We used a machine-learned model to estimate what the named method would give for every value below; these are not calculations or measurements. Some random noise has been added.

The ML-DFT-r2SCAN value of the segregation energy per atom (most stable interface position minus a position inside the semiconductor) for an extra vanadium atom between lattice sites at the boundary between Si(110) and a film of Y (remark: an idealized interface) is about -2.9 eV.
ML-DFT-HSE06 interstitial trapping energy (energy before capture minus energy after, neutral charge states throughout) for Mo at an interstitial site added to a vacancy whose nearest neighbours include four Be in Si: 2.79 eV.
ML-DFT-HSE06 trapping energy (energy released when the neutral cluster binds one more neutral interstitial) for an interstitial Ag atom trapped by the dopant-decorated vacancy Mg2V in diamond cubic silicon: 2.99 eV.
With the ML-DFT-r2SCAN functional, the bulk-to-interface transfer energy (dopant energy at the best interface site minus that in the semiconductor) for a single Ru interstitial sitting between the a-Ti0.8Si0.2O2 film and the SiGe(100) surface (remark: an idealized interface; a learned potential made the glass) works out to -0.6 eV.
If you need the interface segregation energy for the a-Hf0.9Si0.1O1.45N0.36/SiGe(100) heterointerface hosting interstitial Co (remark: an idealized interface; a learned potential made the glass), ML-DFT-r2SCAN gives -0.3 eV.
With ML-DFT-r2SCAN, the relaxed interfacial work of separation for the Rh(001)/LiNbO3(11-20) junction incorporating Mg at a dose of 8.6e14 cm^-2 (remark: not checked against measurements) is 1.3 J m⁻².
For Cu(111) deposited over B at a coverage of 0.48 ML on B-terminated Mo2B(001) (remark: this method has passed no lab check, and failed one on pairs that react), the relaxed adhesion energy (work per area to split the interface, minimized over which surface keeps the impurity) expected from ML-r²SCAN+rVV10 is about 3.7 J m⁻².
The table lists the ML-DFT-r2SCAN dopant segregation energy (best interface site relative to the semiconductor interior, negative if the interface is preferred) for Cr at an interstitial site at the interface between Ta (bcc) and Ge(111) (remark: an idealized interface) as -2.5 eV.
For reference, the ML-DFT-HSE06 pair binding energy (> 0 is attractive) for neutral defects for an As–As defect pair (As(Si)–As(Si)) in zinc blende Si0.5Ge0.5 (an ordered alloy) is about 0.3 eV.
When Si-site Au next to Ge-site Ru in zinc-blende Si0.5Ge0.5 (F-43m, ordered arrangement of the alloy atoms) is treated with ML-DFT-HSE06, the binding energy (positive if they attract) (between neutral defects) is about 0.07 eV.
[ML-DFT-HSE06] The association energy (positive = bound) for neutral pair from neutral constituents for a defect pair of the tantalum interstitial and the chlorine interstitial (Ta_i–Cl_i) in diamond cubic silicon is 0.4 eV.
Within the ML-r²SCAN+rVV10 approximation, the work of separation (relaxed separated slabs minus the joined interface, per unit area, with the impurity on its preferred side) for a layer of Hf(0001) on a substrate of polar orthorhombic hafnia-type ZrO2(210) with Cl at 9.5 atoms per nm² sandwiched between them (remark: this method failed a lab check: a work of adhesion's change between two substrates) takes the value about 0.51 J m⁻².
This section concerns a scandium–tantalum defect pair (Sc$_\text{Si}$–Ta$_\text{i}$) in zinc-blende Si$_{0.5}$Ge$_{0.5}$ (long-range-ordered alloy), whose association energy (neutral pair from neutral constituents, > 0 is attractive) in ML-DFT-HSE06 is 1.83 eV.
Our ML-DFT-HSE06 estimate of the pair binding energy (neutral pair from neutral constituents, isolated defects minus complex) for the ruthenium–nickel complex (Ru<sub>Si</sub>–Ni<sub>i</sub>) in silicon-I is 1.6 eV.
The Eb for neutral defects (energy released on pairing) obtained with ML-DFT-HSE06 for the complex formed by interstitial sulfur and interstitial ruthenium in diamond-cubic germanium (Fd-3m, #227) is about 1.34 eV.
ML-DFT-r2SCAN puts the relaxed interfacial work of separation for the interface between Ru(0001) and YF3(001) containing S at a dose of 6.9e14 cm^-2 (remark: not checked against measurements) at 0.11 J m⁻².
At the ML-DFT-r2SCAN level, the work of separation for the Ni(111)/Hf-terminated SrHfO3(010) interface with 1.2e15 Al atoms per square centimetre (remark: not checked against measurements) is 0.94 J m⁻².
